Cu<sub>3</sub>HgS<sub>4</sub> (1 0 0) surface [Pmn2<sub>1</sub>, No. 31]; an ML model of the study of adsorption in HSE06 (starting from r²SCAN+rVV10's structures); hybrid-DFT (HSE06) adsorption energy for *C 3.83 eV
AlTi<sub>4</sub>Si<sub>3</sub>Se<sub>4</sub> (1 0 2) surface [P-42m, No. 111]; an ML model of the study of adsorption in HSE06+D4 (starting from r²SCAN's structures); chlorine adsorption energy E<sub>ads</sub> at the HSE06-D4 level -2.06 eV
Sc<sub>2</sub>SiSe (1 1 0) surface [P4/mmm, No. 123]; ML-RPBE; CH<sub>3</sub> adsorption energy (RPBE) 0.77 eV
Ta<sub>2</sub>Si<sub>12</sub>Ni<sub>5</sub>Pd<sub>9</sub> (1 1 0) surface [Pmc2<sub>1</sub>, No. 26]; ML-RPBE; adsorption energy of atomic carbon at the GGA-RPBE level 2.53 eV
Si<sub>2</sub>Se<sub>3</sub> (21-30) surface [P6<sub>1</sub>22, No. 178]; an ML model of the study of adsorption in HSE06+D4 (starting from r²SCAN+rVV10's structures); hydrogen adsorption energy E<sub>ads</sub> at the HSE06-D4 level 0.54 eV
Ca<sub>5</sub>Po<sub>3</sub> (1 0 3) surface [I4/mmm, No. 139]; ML-RPBE; adsorption energy of atomic chlorine at the GGA-RPBE level -2.88 eV
Sr<sub>3</sub>Cu<sub>2</sub>O<sub>5</sub> (0 0 1) surface [Immm, No. 71]; ML-DFT-r2SCAN; r²SCAN adsorption energy of CH<sub>3</sub> 0.76 eV
NiNb<sub>6</sub>Mo<sub>3</sub> (1 0 -2) surface [P2<sub>1</sub>/m, No. 11]; an ML model of the study of adsorption in HSE06 (starting from r²SCAN's structures); hybrid-DFT (HSE06) adsorption energy for *H -1.09 eV